Neural-network predictions for known or invented materials (not simulated directly):

crystal & method & remark & interface separation energy [J/m2] \\
\hline
TaSi2(11−21)/Sb(0001) interface & ML-r2SCAN+rVV10 & this method failed a lab check & 1.14 \\
ZnTiO3(10−14)/Ca(001) interface & ML-r2SCAN+rVV10 & this method failed a lab check & 2.00 \\
CoO-terminated PtCoO2(01−11)/Pb(111) interface & ML-r2SCAN+rVV10 & this method failed a lab check & 1.64 \\
Ta2O5(100)/K(110) interface & ML-r2SCAN+rVV10 & this method failed a lab check & 0.80 \\
CuPd(110) on LaInO3(001) (orthorhombic perovskite structure) & ML-r2SCAN+rVV10 & this method failed a lab check & 1.60 \\
AlF3(11−20)/Bi(0001) interface & ML-r2SCAN+rVV10 & this method failed a lab check & 0.19 \\
Ti-terminated Ti2AlC(0001)/Cu(001) interface & ML-r2SCAN+rVV10 & this method failed a lab check & 4.32 \\
Ag(001) on NbN(110) (rock salt structure) & ML-r2SCAN+rVV10 & this method failed a lab check & 2.08 \\
CaF2(111)/Sn(100) interface & ML-r2SCAN+rVV10 & this method failed a lab check & 0.28 \\
YAlO3(010)/Sr(111) interface & ML-r2SCAN+rVV10 & this method failed a lab check & 2.34 \\
SrMoO3(110)/Ir(001) interface & ML-r2SCAN+rVV10 & this method failed a lab check & 2.75 \\
WO2(100)/NiAl(110) interface & ML-r2SCAN+rVV10 & this method failed a lab check & 1.71 \\
Ta2C(01−11)/CuPd(110) interface & ML-r2SCAN+rVV10 & this method failed a lab check & 3.81 \\
CaWO4(112)/La(111) interface & ML-r2SCAN+rVV10 & this method failed a lab check & 1.53 \\
Si2N2O(110)/Ir(001) interface & ML-r2SCAN+rVV10 & this method failed a lab check & 2.47 \\
Os(0001) on Ca-ended CaZrO3(010) (orthorhombic perovskite structure) & ML-r2SCAN+rVV10 & this method failed a lab check & 1.24 \\
WO2(111)/Ni(111) interface & ML-r2SCAN+rVV10 & this method failed a lab check & 2.20 \\
CuAu(101) on MgWO4(010) (wolframite structure) & ML-r2SCAN+rVV10 & this method failed a lab check & 0.59 \\
Ti2N(101)/Sb(0001) interface & ML-r2SCAN+rVV10 & this method failed a lab check & 1.94 \\
Al3Sc(111) on Ca-ended CaZrO3(010) (orthorhombic perovskite structure) & ML-r2SCAN+rVV10 & this method failed a lab check & 1.17 \\
Ta2Si(101)/Pb(111) interface & ML-r2SCAN+rVV10 & this method failed a lab check & 2.03 \\
Au(111) on ZrSi(210) (FeB structure) & ML-r2SCAN+rVV10 & this method failed a lab check & 2.57 \\
HfN(001)/Mg(0001) interface & ML-r2SCAN+rVV10 & this method failed a lab check & 1.50 \\
VC(001)/Ir(111) interface & ML-r2SCAN+rVV10 & this method failed a lab check & 3.33 \\
C49-type TiSi2(111)/Rh(001) interface & ML-r2SCAN+rVV10 & this method failed a lab check & 5.02 \\
Cu3Au(111) on HfO2(100) (polar orthorhombic hafnia structure) & ML-r2SCAN+rVV10 & this method failed a lab check & 0.88 \\
TiB(101)/W(110) interface & ML-r2SCAN+rVV10 & this method failed a lab check & 4.96 \\
Al(001) on HfN(110) (rock salt structure) & ML-r2SCAN+rVV10 & this method failed a lab check & 2.89 \\
CaF2(110)/NiAl(110) interface & ML-r2SCAN+rVV10 & this method failed a lab check & 0.61 \\
Al-terminated AlB2(0001)/Rh(111) interface & ML-r2SCAN+rVV10 & this method failed a lab check & 4.68 \\
Sr-terminated SrMoO3(001)/W(110) interface & ML-r2SCAN+rVV10 & this method failed a lab check & 1.46 \\
4H-type SiC(11−20)/Ag(001) interface & ML-r2SCAN+rVV10 & this method failed a lab check & 1.85 \\